Q: What does ML-DFT (r2SCAN) give for ScTiCu4Mg2 [P4/mmm]?
A: The imaginary part of the interband dielectric function at 5 eV is 8.9.

Task: estimate the ML-DFT (r2SCAN) result for MgMnSc [P4/nmm].
Answer: imaginary part of the interband dielectric function at 5 eV 5.17

Task: estimate the ML-DFT (r2SCAN) result for ZrNi5Si [P4/mmm].
Answer: imaginary part of the interband dielectric function at 5 eV 8.6

Task: estimate the ML-r2SCAN+rVV10 result for TaNiSe3 [Ama2].
Answer: imaginary part of the interband dielectric function at 5 eV 7.40

Task: estimate the ML-DFT (r2SCAN) result for VWSe6 [P-6m2].
Answer: imaginary part of the interband dielectric function at 5 eV 10.0

Q: What does ML-DFT (r2SCAN) give for LaScGa10 [Pmmm]?
A: The imaginary part of the interband dielectric function at 5 eV is 5.79.

Q: What does ML-DFT (r2SCAN) give for Ni3Cu4Si2 [P1]?
A: The imaginary part of the interband dielectric function at 5 eV is 8.19.

Q: What does ML-DFT (r2SCAN) give for Pd2GeAs [Cmcm]?
A: The imaginary part of the interband dielectric function at 5 eV is 7.57.

Task: estimate the ML-DFT (r2SCAN) result for CaY3Zn4Ga8Au4 [I4/mmm].
Answer: imaginary part of the interband dielectric function at 5 eV 6.04

Q: What does ML-DFT (r2SCAN) give for CaAu6Cu5 [C2/m]?
A: The imaginary part of the interband dielectric function at 5 eV is 4.96.

Q: What does ML-DFT (r2SCAN) give for ErPdAl [Pnma]?
A: The imaginary part of the interband dielectric function at 5 eV is 6.62.

Task: estimate the ML-DFT (r2SCAN) result for CaY2In6 [P6/mmm].
Answer: imaginary part of the interband dielectric function at 5 eV 5.55

Task: estimate the ML-DFT (r2SCAN) result for Ag2NiO2 [C2/m].
Answer: imaginary part of the interband dielectric function at 5 eV 4.61

Q: What does ML-DFT (r2SCAN) give for Sc2In2S2O [R-3m]?
A: The imaginary part of the interband dielectric function at 5 eV is 5.83.

Q: What does ML-DFT (r2SCAN) give for HfZn7Al2 [I4/mmm]?
A: The imaginary part of the interband dielectric function at 5 eV is 5.35.

Q: What does ML-DFT (r2SCAN) give for Ho3Ag4Pb4 [Fd-3m]?
A: The imaginary part of the interband dielectric function at 5 eV is 6.08.

Q: What does ML-r2SCAN+rVV10 give for La3Ni3As2Se2S [Fm-3m]?
A: The imaginary part of the interband dielectric function at 5 eV is 7.89.

Task: estimate the ML-DFT (r2SCAN) result for Sr2Si4Al5 [Fmmm].
Answer: imaginary part of the interband dielectric function at 5 eV 6.52

Task: estimate the ML-DFT (r2SCAN) result for Y10Ti3Sn8Au18 [Cmm2].
Answer: imaginary part of the interband dielectric function at 5 eV 7.72

Task: estimate the ML-DFT (r2SCAN) result for Pd2Zn3Au [P-3m1].
Answer: imaginary part of the interband dielectric function at 5 eV 5.42

Task: estimate the ML-DFT (r2SCAN) result for SrCa12Mg3F [I-43m].
Answer: imaginary part of the interband dielectric function at 5 eV 2.41

Q: What does ML-DFT (r2SCAN) give for Y3Nb12Zn12Pd23 [P-3m1]?
A: The imaginary part of the interband dielectric function at 5 eV is 8.45.

Q: What does ML-DFT (r2SCAN) give for BaCa4Ga6 [P-6m2]?
A: The imaginary part of the interband dielectric function at 5 eV is 5.24.

Task: estimate the ML-DFT (r2SCAN) result for LaAg8In3 [P3m1].
Answer: imaginary part of the interband dielectric function at 5 eV 4.12

Task: estimate the ML-r2SCAN+rVV10 result for LaYTe2 [R3m].
Answer: imaginary part of the interband dielectric function at 5 eV 8.8

Q: What does ML-DFT (r2SCAN) give for Ca6Mg20In3 [R-3m]?
A: The imaginary part of the interband dielectric function at 5 eV is 1.77.

Task: estimate the ML-DFT (r2SCAN) result for CaGa2 [I4_1/amd].
Answer: imaginary part of the interband dielectric function at 5 eV 6.09

Q: What does ML-r2SCAN+U give for ScZn4Sn2GeW2O7 [R3m]?
A: The imaginary part of the interband dielectric function at 5 eV is 5.66.

Q: What does ML-DFT (r2SCAN) give for Ta2Ti7Nb3Cu2Pt2 [R-3m]?
A: The imaginary part of the interband dielectric function at 5 eV is 10.5.

Q: What does ML-DFT (r2SCAN) give for Sc8BiSb5 [I-4]?
A: The imaginary part of the interband dielectric function at 5 eV is 9.5.

Task: estimate the ML-DFT (r2SCAN) result for TbPdGa [Pnma].
Answer: imaginary part of the interband dielectric function at 5 eV 7.12

Q: What does ML-DFT (r2SCAN) give for Zr2AlGa2 [Fdd2]?
A: The imaginary part of the interband dielectric function at 5 eV is 12.5.